We used a machine-learned model to estimate what the named method would give for every value below; these are not calculations or measurements. Some random noise has been added.

For the Rh(001)/scheelite-type BaWO4(001) stack with Mn at a dose of 6.3e14 cm^-2 between the layers (remark: this method failed a lab check: a work of adhesion's change between two substrates), the work of separation (relaxed, with the impurity staying on whichever surface gives the lower energy) expected from ML-predicted r2SCAN+rVV10 is 1.7 J/m².
We consider an interface holding 7.6 atoms of B per square nanometre between Pt(111) and rutile-type GeO2(101) (remark: this method failed a lab check: a work of adhesion's change between two substrates), for which the ML-predicted r2SCAN+rVV10 work of separation (relaxed, with the impurity staying on whichever surface gives the lower energy) is about 2.3 J/m².
The ML-predicted r2SCAN+rVV10 functional places the relaxed interfacial work of separation for the NiAl(110)/N-ended tungsten carbide-type TaN(10-12) boundary decorated with 0.46 ML of O (remark: this method has passed no lab check, and failed one on pairs that react) at 1.27 J/m2.
The predicted film-substrate work of separation (including relaxation, with the impurity remaining on the surface where it is more stable) for the Pd(001)/Sr-ended orthorhombic perovskite-type SrSnO3(010) boundary decorated with 1/4 ML of N (remark: not checked against measurements), using ML-predicted r2SCAN, is about 0.5 J/m².
With exchange and correlation described by ML-predicted r2SCAN+rVV10, the impurity-modified work of separation for the RuAl(110)/YF3(001) (β-YF3 structure) boundary decorated with O at a coverage of 0.36 ML (remark: this method failed a lab check: a work of adhesion's change between two substrates) is about 1.0 J/m2.
Result for the Ru(0001)/rock salt-type ZrC(110) stack with an amount of C equivalent to 0.80 ML between the layers (remark: this method has passed no lab check, and failed one on pairs that react), ML-predicted r2SCAN+rVV10 level, interfacial work of separation (both surfaces relaxed, impurity retained by the one that binds it more strongly): 3.9 J/m².
Based on ML-predicted r2SCAN, the relaxed adhesion energy (work per area to split the interface, minimized over which surface keeps the impurity) for Os(0001) in contact with B-ended TiB2(0001) (aluminium diboride structure) across an interface containing 1.4e15 Si atoms per square centimetre (remark: not checked against measurements) is estimated at 2.84 J/m2.
For a film of Pd(111) on tugarinovite-type MoO2(-101) with an amount of O equivalent to 2/3 ML at the interface (remark: not checked against measurements), we find the ML-predicted r2SCAN work of separation after relaxation to be 0.3 J/m2.
This section concerns Ag(001) on Pd2Si(11-21) (Fe2P structure) with 3.8 atoms of Ti per square nanometre between them (remark: this method has passed no lab check, and failed one on pairs that react), whose relaxed separation energy per unit area in ML-predicted r2SCAN+rVV10 is 3.1 J/m².
Next is the Ir(111)/Ru-ended RuSi(111) (caesium chloride structure) interface with Al at a coverage of 0.71 ML (remark: this method has passed no lab check, and failed one on pairs that react), where ML-predicted r2SCAN+rVV10 puts the work of separation (relaxed separated slabs minus the joined interface, per unit area, with the impurity on its preferred side) at 4.26 J/m2.
For the work of separation of the Mo(110)/orthorhombic perovskite-type LaScO3(001) interface with H at an areal density of 10.7 nm^-2 (remark: this method failed a lab check: a work of adhesion's change between two substrates), ML-predicted r2SCAN+rVV10 yields 1.4 J/m².
ML-predicted r2SCAN+rVV10 relaxed work of adhesion for Au(111) in contact with rock salt-type NaF(001) across an interface containing H at 12.4 atoms per nm² (remark: this method failed a lab check: a work of adhesion's change between two substrates): 0.37 J/m2.
Property: work of separation; system: the Ag(001)-on-SiO2(111) (α-cristobalite structure) interface carrying F impurities at 1.1e15 cm⁻² (remark: this method failed a lab check: a work of adhesion's change between two substrates); ML-predicted r2SCAN+rVV10 value: 1.02 J/m².
For the Pd(001)/ZrO2(101) (tetragonal zirconia structure) junction incorporating B impurities at 1.3e15 cm⁻² (remark: this method failed a lab check: a work of adhesion's change between two substrates), we find the ML-predicted r2SCAN+rVV10 work of separation (relaxed separated slabs minus the joined interface, per unit area, with the impurity on its preferred side) to be 1.3 J/m2.
Modelling Pd(001) deposited over P at 11.4 atoms per nm² on C-ended WC(0001) (tungsten carbide structure) (remark: not checked against measurements) with ML-predicted r2SCAN, one finds that the interfacial work of separation is 2.9 J/m2.
Based on ML-predicted r2SCAN, the relaxed separation work for the Pd(001)/rutile-type RuO2(101) stack with 12.3 atoms/nm² of C between the layers (remark: not checked against measurements) is estimated at 1.6 J/m².
